Estimates, from a fitted model

Columns: ML-estimated transverse sound speed [km s⁻¹]; ML-estimated formation enthalpy [eV per atom]; ML-estimated tensile modulus [GPa]; ML-estimated Debye characteristic temperature [K]; ML-estimated bulk modulus K [gigapascals]
Ta0.85Te0.15 = 2.04 -0.14 168 232 160
cubic K8Zn15.9Cu2.1Sb28 (Pm-3n, #223) = 1.92 -0.27 48.1 207 40
cubic LiNi0.68Co0.32Sb (F-43m, #216) = 2.41 -0.42 99 303 78
Ti6Bi2Co = 2.66 -0.32 146 307 110
Eu2ZnSn2 = 1.92 -0.68 65 206 43
tetragonal DyCo3Si3 (I4/mmm, #139) = 3.72 -0.66 241 494 160
Sc2SnO4 = 3.42 -3.2 148 455 130
KPt = 1.51 -0.14 36.3 156 33